Machine-learning estimates, not calculations

ML-estimated HSE06 gives B replacing an In atom next to substitutional Mg on the In sublattice in zinc-blende InP (F-43m) a binding energy (positive if they attract) (between neutral defects) of 0.02 eV. surrogate HSE06 gives a single P atom replacing N adjacent to C substituting for N in β-Si3N4 a reaction energy gain for C_N(+1) + P_N(+1) → C_N–P_N(+2) of 0.92 eV. ML-HSE06 gives interstitial Cr next to interstitial Fe in germanium a binding energy with the Fermi level at the conduction band's bottom of 0.59 eV. ML-predicted HSE06 predicts that carbon replacing an oxygen atom paired with interstitial nickel in wurtzite BeO has an energy lowering upon pairing, C_O(+2) + Ni_i(+2) → C_O–Ni_i(+4) of -1.26 eV. ML-estimated HSE06 predicts that a complex of Lu in place of one B atom and a P_B substitution in BN (F-43m) has a binding energy evaluated at mid-gap of 0.26 eV. ML-estimated HSE06 predicts that substitutional P on the Hf sublattice beside Ca replacing a Hf atom in monoclinic HfO2 (P21/c) has a binding energy (positive if they attract) (Fermi level at the host's own trapped hole's level) of 1.17 eV. ML-HSE06 predicts that the Hf-on-In substitution paired with the Ga-on-O substitution at nearest-neighbour distance in bixbyite In2O3 has a binding energy for Ga_O(+5) + Hf_In(+1) → Ga_O–Hf_In(+6) of -1.52 eV. surrogate HSE06 gives the first-neighbour pair formed by the Ga-on-O substitution and the Ti_Hf substitutional defect in Hf0.5Zr0.5O2 in hafnia's polar orthorhombic form, with Hf and Zr in alternate (001) planes an energy lowering upon pairing, Ga_O(-1) + Ti_Hf(-1) → Ga_O–Ti_Hf(-2) of 0.71 eV. estimated HSE06 gives Na at an interstitial site in the first coordination shell of the Y-on-Al substitution in rhombohedral LaAlO3 (R-3c) a binding energy when E_F lies at mid-gap of 0.13 eV. surrogate HSE06 predicts that the nearest-neighbour pair of a single Li interstitial and a single Ta atom replacing Zr in monoclinic ZrO2 (P21/c) has a defect-pair binding energy for Ta_Zr(0) + Li_i(-1) → Ta_Zr–Li_i(-1) of 0.29 eV. estimated HSE06 gives a Na atom at an interstitial site beside a Pd atom occupying a Si site in silicon a binding energy when E_F lies at the conduction band's bottom of 0.78 eV. estimated HSE06 predicts that a S_C substitution beside beryllium replacing a silicon atom in 3C-SiC has a charge-neutral pair binding energy of 5.94 eV. ML-HSE06 gives one H atom in an interstitial position paired with a single Cr interstitial at nearest-neighbour distance in diamond an equilibrium binding energy at mid-gap of 2.9 eV. surrogate HSE06 predicts that the O_S substitutional defect and Al substituting for Mo side by side in 2H-MoS2 (P63/mmc) has a reaction energy gain for Al_Mo(-2) + O_S(0) → Al_Mo–O_S(-2) of 0.35 eV. estimated HSE06 gives the Sc_Si-V_Ge complex in zinc-blende SiGe (an ordered alloy) a neutral-state association energy of 1.53 eV. ML-estimated HSE06 predicts that the Al_Si substitutional defect directly beside Mn at an interstitial site in zircon-type ZrSiO4 has a binding energy (positive if they attract) (Fermi level at the valence band's top) of 1.38 eV. ML-HSE06 predicts that Be occupying one Si site with a single Li atom replacing Si as its nearest neighbour in sinoite (Si2N2O) has a fixed-charge binding energy (q = -1) of 1.45 eV. ML-predicted HSE06 gives H at an interstitial site in the first coordination shell of K substituting for Ca in CaF2 (Fm-3m) a stabilization energy of the pair in K_Ca(-1) + H_i(+1) → K_Ca–H_i(0) of 0.89 eV. ML-predicted HSE06 gives N on the O site paired with Ta in place of one Cu atom in cuprite Cu2O a neutral-state association energy of 2.02 eV. ML-HSE06 predicts that a complex of Sr substituting for Zn and an In vacancy in InGaZnO4 (P2/m) (an ordered alloy) has an association energy for Sr_Zn(0) + v_In(-3) → Sr_Zn–v_In(-3) of 0.41 eV. ML-predicted HSE06 gives a complex of As on the Ga sublattice and Ba at a site normally held by Ga at nearest-neighbour separation in zinc-blende GaAs (F-43m) a binding energy (positive if they attract) (between neutral defects) of 1.09 eV. ML-predicted HSE06 predicts that the Ag_Ti-Na_i complex in tetragonal SrTiO3 (I4/mcm) has a Fermi-level-dependent binding energy at mid-gap of 0.34 eV. ML-estimated HSE06 gives Se on the O sublattice next to a single Ga vacancy in beta-Ga2O3 a binding energy (positive if they attract) (Se_O(+3) + v_Ga(+1) → Se_O–v_Ga(+4)) of 6.9 eV. surrogate HSE06 gives a complex of magnesium in place of one tin atom and a vacant tin site in α-SnO (P4/nmm) a reaction energy gain for Mg_Sn(0) + v_Sn(-2) + 2 h⁺ → Mg_Sn–v_Sn(0) of 0.44 eV.